ML-r²SCAN, quasi-harmonic to first order predicts that SrMn$_{2}$O$_{5}$ (C2) has a direction-averaged linear expansion coefficient α$_{L}$(300 K) computed with the r2SCAN functional of 7 ppm/K. ML-r2SCAN meta-GGA predicts that Cu3Ni2Pd3S7 (P-31m) has an average linear thermal expansivity at T = 300 K of 10 ppm/K. ML-r2SCAN meta-GGA predicts that Pb$_{7}$GeO$_{16}$ (Immm) has an average linear thermal expansivity at T = 300 K of 6 ppm/K. ML-r2SCAN meta-GGA gives B (Fm$\bar{3}$m) an average linear thermal expansivity at T = 300 K of 4 ppm/K. ML-r2SCAN meta-GGA gives Gd2TiO5 (Pnma) an average linear thermal expansivity at T = 300 K of 7 ppm/K. ML-r²SCAN, quasi-harmonic to first order gives YCdO$_{3}$ (R3) a direction-averaged linear expansion coefficient α$_{L}$(300 K) computed with the r2SCAN functional of 7 ppm/K. ML-r2SCAN meta-GGA predicts that Sc$_{6}$Cr$_{2}$O (Fm$\bar{3}$m) has an average linear thermal expansivity at T = 300 K of 12 ppm/K. ML-r²SCAN+rVV10, quasi-harmonic to first order gives Sc$_{6}$Te$_{5}$S (P$\bar{4}$) a direction-averaged linear expansion coefficient α$_{L}$(300 K) computed with the r2SCAN functional of 13 ppm/K. ML-r2SCAN meta-GGA gives RuGe$_{2}$ (Cmce) an average linear thermal expansivity at T = 300 K of 9 ppm/K. ML-r²SCAN+rVV10 gives ordered W$_{0.75}$Mo$_{0.25}$Se$_{2}$ (P$\bar{6}$m2) an average linear thermal expansivity at T = 300 K of 8 ppm/K. ML-r2SCAN meta-GGA gives RaCo2(PO4)2 (P-3) an average linear thermal expansivity at T = 300 K of 5 ppm/K. ML-r2SCAN meta-GGA predicts that Be$_{4}$N (Pm$\bar{3}$m) has an average linear thermal expansivity at T = 300 K of 11 ppm/K. ML-r²SCAN+rVV10, quasi-harmonic to first order gives Bi6MoO12 (R-3) a direction-averaged linear expansion coefficient α$_{L}$(300 K) computed with the r2SCAN functional of 10 ppm/K. ML-r2SCAN meta-GGA gives ZnTe2O5 (Pbcn) an average linear thermal expansivity at T = 300 K of 9 ppm/K. ML-r²SCAN, quasi-harmonic to first order gives Sr$_{2}$SnC$_{3}$ (Fmmm) a direction-averaged linear expansion coefficient α$_{L}$(300 K) computed with the r2SCAN functional of 13 ppm/K. ML-r2SCAN meta-GGA gives InB12 (Fm-3m) an average linear thermal expansivity at T = 300 K of 6 ppm/K. ML-r²SCAN, quasi-harmonic to first order gives BaSrF4 (P4/mmm) a direction-averaged linear expansion coefficient α$_{L}$(300 K) computed with the r2SCAN functional of 18 ppm/K. ML-r²SCAN, quasi-harmonic to first order predicts that FeO$_{2}$ (P4$_{2}$/mnm) has a direction-averaged linear expansion coefficient α$_{L}$(300 K) computed with the r2SCAN functional of 7 ppm/K. ML-r²SCAN, quasi-harmonic to first order gives Sr$_{3}$AuIn$_{3}$ (P4$_{2}$/mmc) a direction-averaged linear expansion coefficient α$_{L}$(300 K) computed with the r2SCAN functional of 19 ppm/K. ML-r²SCAN, quasi-harmonic to first order gives Lu$_{2}$Cu$_{3}$Zn$_{8}$Al$_{6}$ (R$\bar{3}$m) a direction-averaged linear expansion coefficient α$_{L}$(300 K) computed with the r2SCAN functional of 16 ppm/K. ML-r²SCAN, quasi-harmonic to first order gives V$_{3}$Se$_{4}$ (C2/m) a direction-averaged linear expansion coefficient α$_{L}$(300 K) computed with the r2SCAN functional of 12 ppm/K. ML-r2SCAN meta-GGA gives HfNbSi$_{2}$ (P4/mbm) an average linear thermal expansivity at T = 300 K of 7 ppm/K. ML-r²SCAN, quasi-harmonic to first order gives Pb3Al2O (P4132) a direction-averaged linear expansion coefficient α$_{L}$(300 K) computed with the r2SCAN functional of 18 ppm/K. ML-r²SCAN, quasi-harmonic to first order predicts that Ba$_{2}$LaOsO$_{6}$ (P$\bar{3}$m1) has a direction-averaged linear expansion coefficient α$_{L}$(300 K) computed with the r2SCAN functional of 8 ppm/K.